Machine-learning estimates, not calculations

wurtzite GaN in P63mc, N at an interstitial site directly beside the Sr_Ga substitutional defect / ML-HSE06 / neutral complex dissociation energy 2.15 eV
zinc-blende AlAs, S substituting for As beside a Ge atom occupying an Al site / surrogate HSE06 / binding energy for E_F pinned at the conduction band's bottom 0.51 eV
monoclinic HfO2 in P21/c, Be at a site normally held by Hf immediately neighbouring Nb on the Hf sublattice / ML-predicted HSE06 (remark: shallow levels aren't counted) / transition level for -2/-3 relative to the VBM 4.96 eV
α-Al2O3, Zr on Al's site next to interstitial Cu / surrogate HSE06 (remark: shallow levels aren't counted) / E(0/-1) − E_VBM 7.24 eV
zinc-blende InP in F-43m, Se on the P sublattice adjacent to Ga on the P sublattice / ML-predicted HSE06 (remark: shallow levels aren't counted) / depth of the +1/0 level below the CBM 0.75 eV
4H-SiC in P63mc, I_C-Pt_C complex / ML-estimated HSE06 / pair binding energy at total charge -1 1.37 eV
silicon, As on Si's site next to Ge on Si's site / ML-predicted HSE06 / binding energy of the +1 complex -0.01 eV
h-BN in P63/mmc, substitutional Ga on the B site and C substituting for B on neighbouring sites / ML-predicted HSE06 / Fermi-level-dependent binding energy at mid-gap 0.42 eV
TiC, Au(C) diffusing via V(C), rock-salt / estimated r2SCAN / migration barrier 4.47 eV
w-AlN, C_i defect and substitutional Cd on the Al site side by side / surrogate HSE06 / binding energy (positive if they attract) (Cd_Al(-1) + C_i(+1) → Cd_Al–C_i(0)) 1.03 eV
SiGe, ordered as zinc blende (the real alloy is random), interstitial Mn next to In occupying one Ge site / ML-estimated HSE06 / binding energy (positive if they attract) (between neutral defects) 1.4 eV
germanium, complex of S on the Ge site and a Li atom at an interstitial site / estimated HSE06 (remark: shallow levels aren't counted) / position of the +1/-1 level above the VBM 0.73 eV
bixbyite Y2O3, Mg on Y's site next to Mn on Y's site / estimated HSE06 / binding energy (positive if they attract) (Fermi level at mid-gap) -0.1 eV
ZnO in P63mc, diffusing Ru interstitials [+2], wurtzite / estimated HSE06 / migration energy 1.42 eV
ZnSe in F-43m, In interstitial with charge +3, zinc-blende / ML-HSE06 / activation energy for migration 1.3 eV
bixbyite In2O3, In vacancy as a nearest neighbour of C at an interstitial site / estimated HSE06 (remark: shallow levels aren't counted) / distance of the +2/+1 level below the conduction band 0.94 eV